Estimates, from a fitted model

# ML-estimated elastic stiffness constant C11 [gigapascals]
BaSO3 is 90
FeHg is 140
GdCo2GePd is 190
ZrCeNi7 is 220
Cu10Ge3O16 is 210
C(WO4)2 is 170
La21Fe8Bi7N12 is 110
Na3CdP3SO13 is 100
Ce8Hf3Zn6Pt3 is 90
Al4FeRh3 is 320
Y2Ge7 (P63/mmc) is 120
SbFe2F9 is 71
SiGeO4 is 78
Sc2Fe2Ge3 is 190
OPV is 300
MnBi2O4 is 80
La0.22Sr0.78Fe0.75Ni0.25O3 is 230
Ca6Y2Sn2Mo4O21 is 240
Zr0.92Ge0.08O2 is 370
Zr0.2Y0.8 is 80
LuNi2B2N is 320
Cr0.93Fe0.07 is 350
Mn2.97Cr0.33Sn is 120
SrH2O2 is 90
MgTa2Pb3O9 is 170
Co7Rh is 270
Ne0.95Mg0.05 is 3.8
SeF6 is 9
Mn4YZn8 is 160
Ti0.7P0.3O2 is 220
Na6In3P5 is 64
ITiMo is 120